To the reader: each result here is what a machine-learned model estimates the named functional would give, not a calculation or measurement. Some random noise has been added.

Using ML-estimated HSE06 hybrid DFT, we find that the binding energy (positive if they attract) (between neutral defects) for the Fe-Mn pair (Fe_{i}–Mn_{i}) in zircon-type hafnium silicate is 0.2 eV.
If ML-estimated HSE06 hybrid DFT is used for Br on O's site next to interstitial Hf in rutile GeO2 (P42/mnm), the resulting pairing energy (> 0 is attractive) for neutral pair from neutral constituents is -1.0 eV.
Within the ML-estimated HSE06 hybrid DFT approximation, the complex binding energy (neutral pair from neutral constituents, energy released on pairing) for the As_O-Ga_Ti associate in anatase (titanium dioxide) takes the value 1.1 eV.
When the complex formed by interstitial Pd and interstitial Sc (Pd_i–Sc_i) in 2H-WS2 is treated with ML-estimated HSE06 hybrid DFT, the binding energy (neutral defects, energy cost of separating the pair) is 0.6 eV.
Property: pair binding energy (energy of the isolated neutral defects minus that of the neutral pair); system: the nearest-neighbour configuration of a single Cd atom replacing W and substitutional Zn on the W site in single-layer WSe$_2$; ML-estimated HSE06 hybrid DFT value: about 0.74 eV.
Within the ML-estimated HSE06 hybrid DFT approximation, the association energy (> 0 is attractive) for neutral defects for Cr on Ga's site next to interstitial Au in CuAu-I ordered InGaAs2 (P-4m2, an ordered alloy) takes the value 0.6 eV.
Next is a defect pair of a lithium substitutional on boron and interstitial tungsten in c-BN, where ML-estimated HSE06 hybrid DFT puts the binding energy of the complex for neutral pair from neutral constituents (energy released on pairing) at 7.5 eV.
The binding energy Eb for neutral pair from neutral constituents (positive = bound) obtained with ML-estimated HSE06 hybrid DFT for a defect pair of Cl in an interstitial position and Zr in an interstitial position in cubic scandium sesquioxide (Ia-3) is about 4.9 eV.
Checked the ML-estimated HSE06 hybrid DFT association energy (> 0 is attractive) for neutral defects for a defect pair of cadmium on the tin site and nitrogen on the oxygen site in α-stannous oxide and got 0.5 eV.
For the E_b (neutral defects, positive means attraction) for a Ta-for-Al substitution complexed with Ta in an interstitial position (Ta_Al–Ta_i) in alpha-Al2O3 (No. 167), the ML-estimated HSE06 hybrid DFT value is 1.9 eV.
We report the ML-estimated HSE06 hybrid DFT binding energy of the complex (energy released on pairing) for neutral pair from neutral constituents for interstitial H next to interstitial Ni in anatase TiO2 (I41/amd) as 0.88 eV.
The table lists the ML-estimated HSE06 hybrid DFT binding energy (positive if they attract) (between neutral defects) for Cd on B's site next to S on N's site in h-BN (P63/mmc) as about 6.1 eV.
ML-estimated HSE06 hybrid DFT Eb (neutral defects, positive means attraction) for the Ag–O complex (Ag_i–O_i) in bromellite (beryllium monoxide): about 4.7 eV.
The E$_b$ (positive if bound) for neutral defects obtained with ML-estimated HSE06 hybrid DFT for Sc$_\text{Hf}$–Si$_\text{O}$ in hafnium zirconate (Pc, an ordered alloy) is 1.7 eV.
With the ML-estimated HSE06 hybrid DFT functional, the binding energy (positive if they attract) (between neutral defects) for H on O's site next to interstitial Co in ZrSiO4 (I41/amd) works out to 3.23 eV.
When the gallium–lithium complex (Ga_Sn–Liᵢ) in tetragonal tin(II) oxide is treated with ML-estimated HSE06 hybrid DFT, the complex binding energy (neutral pair from neutral constituents, positive = bound) is 1.31 eV.
[ML-estimated HSE06 hybrid DFT] The E$_b$ (neutral pair from neutral constituents, > 0 is attractive) for a V$_{O}$-P$_{Ce}$ pair in fluorite CeO$_2$ is about 0.92 eV.
The ML-estimated HSE06 hybrid DFT value of the pair binding energy (positive means attraction) for neutral defects for F replacing As complexed with Ta at an interstitial site in GaAs is 2.2 eV.
